Task: estimate the ML-DFT (r2SCAN) result for the Mg4Ni7O11 (010) surface (space group Cc).
Answer: ionization energy 4.52 eV

Q: What does ML-r2SCAN+rVV10 give for the Mg(CN)2 (310) surface (space group P-43m)?
A: The ionization energy is 7.81 eV.

Q: What does ML-r2SCAN+rVV10 give for the (100) surface of Ba2HfF8 (space group Pnma)?
A: The ionization energy is 8.00 eV.

Q: What does ML-DFT (r2SCAN) give for the GaTaO4 (210) surface (space group P2/c)?
A: The ionization energy is 7.54 eV.